Estimated by a model fitted to DFT

[ML-estimated HSE06] HfO2 (Pca21), Al on Hf's site next to Lu on Hf's site: Eb ((Al_Hf-Lu_Hf)²⁻ formed from Al_Hf⁻ + Lu_Hf⁻, positive if bound) = -0.04 eV